Properties predicted by machine learning for known or invented materials (not calculations)

ML-r2SCAN+rVV10 run on InY2Bi (space group R3m, No. 160) finished: imaginary part of the dielectric constant due to interband transitions at 1.5 eV = 17.2
ML-r2SCAN run on CoPt3Cu12 (space group Cmme, No. 67) finished: imaginary part of the dielectric constant due to interband transitions at 1.5 eV = 27.8
ML-r2SCAN run on LuMn3Mg2 (space group Fmm2) finished: imaginary part of the dielectric constant due to interband transitions at 1.5 eV = 25.2
ML-r2SCAN run on ScCu2ZnIn4 (space group I4/mmm) finished: imaginary part of the dielectric constant due to interband transitions at 1.5 eV = 42.1
ML-r2SCAN run on Ca7Mg2ScAg2 (space group Cmmm) finished: imaginary part of the dielectric constant due to interband transitions at 1.5 eV = 12.3
ML-r2SCAN+rVV10 run on La6CdTe5 (space group C2/m) finished: imaginary part of the dielectric constant due to interband transitions at 1.5 eV = 8.5
ML-r2SCAN run on CaIr2GaSi (space group P4/nmm, No. 129) finished: imaginary part of the dielectric constant due to interband transitions at 1.5 eV = 24.4
ML-r2SCAN run on Y2Au7Si (space group P-6m2, No. 187) finished: imaginary part of the dielectric constant due to interband transitions at 1.5 eV = 21.5
ML-r2SCAN run on Al4Cu (space group I4/m, No. 87) finished: imaginary part of the dielectric constant due to interband transitions at 1.5 eV = 31.2
ML-r2SCAN run on Ta2InFe6B5 (space group P4/mbm, No. 127) finished: imaginary part of the dielectric constant due to interband transitions at 1.5 eV = 28.7
ML-r2SCAN run on CaYRu2Zn (space group Imm2, No. 44) finished: imaginary part of the dielectric constant due to interband transitions at 1.5 eV = 24.5
ML-r2SCAN run on Hf3Zr2Mg (space group Cmmm, No. 65) finished: imaginary part of the dielectric constant due to interband transitions at 1.5 eV = 30.7
ML-r2SCAN run on Y5Rh4Cu (space group P4/mmm, No. 123) finished: imaginary part of the dielectric constant due to interband transitions at 1.5 eV = 14.4
ML-r2SCAN run on La6Fe2GeSb3As3 (space group P-62m) finished: imaginary part of the dielectric constant due to interband transitions at 1.5 eV = 14.3
ML-r2SCAN run on BaCaGa16Fe3Ir18Pb (space group P-31m, No. 162) finished: imaginary part of the dielectric constant due to interband transitions at 1.5 eV = 24.3
ML-r2SCAN run on Sc2PdAuS6 (space group C2221, No. 20) finished: imaginary part of the dielectric constant due to interband transitions at 1.5 eV = 7.6
ML-r2SCAN+rVV10 run on MnVTe4 (space group P-3m1, No. 164) finished: imaginary part of the dielectric constant due to interband transitions at 1.5 eV = 13.7
ML-r2SCAN run on ZrCrMg4 (space group R3m, No. 160) finished: imaginary part of the dielectric constant due to interband transitions at 1.5 eV = 29.2
ML-r2SCAN run on BaSrLa2Y2Zn2 (space group Fmm2, No. 42) finished: imaginary part of the dielectric constant due to interband transitions at 1.5 eV = 22.6
ML-r2SCAN run on Ca3Cu2Ga4 (space group Amm2, No. 38) finished: imaginary part of the dielectric constant due to interband transitions at 1.5 eV = 23.5
ML-r2SCAN run on MnRu2Au3 (space group P4/mmm, No. 123) finished: imaginary part of the dielectric constant due to interband transitions at 1.5 eV = 39.9
ML-r2SCAN run on Zr3RhPt2In2Ge (space group Amm2) finished: imaginary part of the dielectric constant due to interband transitions at 1.5 eV = 24.5
ML-r2SCAN run on Ba2As5Si3 (space group P-4m2) finished: imaginary part of the dielectric constant due to interband transitions at 1.5 eV = 6.07
ML-r2SCAN run on La3Yb2Sc5Ir10Pd5 (space group I-4m2, No. 119) finished: imaginary part of the dielectric constant due to interband transitions at 1.5 eV = 31.7